Approximate values from a learned model for materials that may not exist.

[ML-r2SCAN meta-GGA] Ca3LaAs3 (space group P213): pressure coefficient of the band gap dE_g/dP = -31 meV/GPa